# Machine-learning estimates for real and hypothetical materials

CsCo2As2 (#164) | ML-r²SCAN | bulk modulus K: 44.5 GPa
ScInSn (I41/amd) | ML-r²SCAN | bulk modulus K: 67 GPa
Fr3Mn3As2P (#129) | ML-r2SCAN+rVV10 | bulk modulus K: 27.3 GPa
AgSiTe3 (P-31m) | ML-r²SCAN | bulk modulus K: 26.2 GPa
HfTi5Sb2 (#115) | ML-r²SCAN | bulk modulus K: 118 GPa
Eu2O2Te (#164) | ML-r²SCAN | bulk modulus K: 82 GPa
ErAgTe2 (#156) | ML-r2SCAN+rVV10 | bulk modulus K: 50.9 GPa
Mg8PdPt2 (#12) | ML-r²SCAN | bulk modulus K: 69 GPa